Q: What does ML-r²SCAN give for Pd3Sn on F-terminated diamond(110)?
A: The interface energy is -3.6 J/m².

Q: What does ML-G0W0 with spin-orbit coupling give for BeSrZrHfO<sub>6</sub> in Cc, no. 9?
A: The estimated band gap is 6.3 eV.